Estimates for ideal, clean interfaces

{"formula": "YRh2(111) on top of CdAs2(100)", "xc": "surrogate r2SCAN+rVV10", "remark": "this method failed a lab check: work of separation", "work of interfacial separation [J m-2]": 3.09}
{"formula": "Cu3Al(021) on top of SrZn2P2(0001)", "xc": "surrogate r2SCAN+rVV10", "remark": "this method failed a lab check: work of separation", "work of interfacial separation [J m-2]": 1.51}
{"formula": "YAg(110) on top of Cu(100)", "xc": "surrogate r2SCAN+rVV10", "work of interfacial separation [J m-2]": 2.77}
{"formula": "YSe(100) on top of NdS(100)", "xc": "surrogate r2SCAN+rVV10", "work of interfacial separation [J m-2]": 1.39}
{"formula": "P21/m TaS3(10-1) on Pm-3n Mo3Ga(100)", "xc": "surrogate r2SCAN+rVV10", "work of interfacial separation [J m-2]": 2.03}
{"formula": "NiAl(110) on Ti-ended Ti3SiC2(0001) (312 MAX structure)", "xc": "surrogate r2SCAN+rVV10", "remark": "this method has passed no lab check, and failed one on pairs that react", "work of separation (WoS) [J m-2]": 4.09}
{"formula": "Ti3AlC(111) on top of V6C5(0001)", "xc": "surrogate r2SCAN+rVV10", "work of interfacial separation [J m-2]": 5.95}
{"formula": "TiGa3(101) on top of Zr5Al3C(10-10)", "xc": "surrogate r2SCAN+rVV10", "work of interfacial separation [J m-2]": 3.13}